Values estimated by a neural network:

Q: What does ML-r2SCAN give for a neutral S vacancy defect in Li3Lu3Mg6Se4S8 (Ccce, no. 68) (in the sulfur-rich limit)?
A: The E_f is 5.06 eV.

Q: What does ML-r2SCAN give for a neutral Re vacancy defect in La4Re7 (C2/m, no. 12) (in the rhenium-rich limit)?
A: The E_f is 1.80 eV.